These calculated values have been blurred a little, so none is exact.

For the conduction-band edge of HfNI above that of HfSSe of a bilayer with hafnium nitride iodide on top of HfSSe, approximate r2SCAN+rVV10 with HSE06 band edges yields 0.9 eV.
Using approximate r2SCAN+rVV10 with HSE06 band edges, we find that the conduction-band edge of SbI3 above that of SnS for a bilayer with antimony triiodide on top of tin monosulfide is -1.1 eV.
Method: approximate r2SCAN+rVV10 with HSE06 band edges; property: conduction-band edge of SbI3 above that of GaSe; structure: a bilayer with antimony triiodide on top of gallium selenide; value: -0.9 eV.
The approximate r2SCAN+rVV10 with HSE06 band edges value of the conduction-band edge of Bi2Te2Se above that of HfNI for a bilayer with Bi2Te2Se on top of hafnium nitride iodide is -0.95 eV.
The table lists the approximate r2SCAN+rVV10 with HSE06 band edges conduction-band edge of PbO above that of Ca(OH)2 for PbO on Ca(OH)2 as about -0.7 eV.
Applied to a bilayer with magnesium bromide on top of MoSi2N4, approximate r2SCAN+rVV10 with HSE06 band edges gives the conduction-band edge of MgBr2 above that of MoSi2N4 as about 1.06 eV.
Estimated conduction-band edge of WSeTe above that of BiTeI for WSeTe on BiTeI (remark: unreliable, as it has next to no gap) (approximate r2SCAN+rVV10 with HSE06 band edges): 1.6 eV.
Turning to a bilayer with WSSe on top of gallium telluride, the approximate r2SCAN+rVV10 with HSE06 band edges conduction-band edge of WSSe above that of GaTe amounts to about 0.04 eV.
If approximate r2SCAN+rVV10 with HSE06 band edges is used for a bilayer with MoSi2N4 on top of MoSTe, the resulting conduction-band edge of MoSi2N4 above that of MoSTe is -0.69 eV.
Within the approximate r2SCAN+rVV10 with HSE06 band edges approximation, the conduction-band edge of InOCl above that of WSi2N4 for a bilayer with indium oxychloride on top of WSi2N4 takes the value -1.12 eV.
The conduction-band edge of LaOCl above that of BiOBr for a bilayer with lanthanum oxychloride on top of bismuth oxybromide, according to approximate r2SCAN+rVV10 with HSE06 band edges, is 2.6 eV.
Based on approximate r2SCAN+rVV10 with HSE06 band edges, the conduction-band edge of InSe above that of SiH for a bilayer with indium monoselenide on top of SiH is estimated at about -1.31 eV.
In approximate r2SCAN+rVV10 with HSE06 band edges, the conduction-band edge of MoTeSe above that of Mo0.25W0.75Se2 associated with MoTeSe on Mo0.25W0.75Se2 is -0.3 eV.
According to approximate r2SCAN+rVV10 with HSE06 band edges, the conduction-band edge of MoSe2 above that of MoS2 for a bilayer with molybdenum diselenide on top of molybdenum disulfide equals 0.48 eV.
Here the conduction-band edge of BiTeI above that of BiTeCl for a bilayer with bismuth telluroiodide on top of bismuth tellurochloride is given by approximate r2SCAN+rVV10 with HSE06 band edges as 0.6 eV.
In the case of a bilayer with platinum diselenide on top of zirconium nitride iodide, the conduction-band edge of PtSe2 above that of ZrNI from approximate r2SCAN+rVV10 with HSE06 band edges is 0.66 eV.
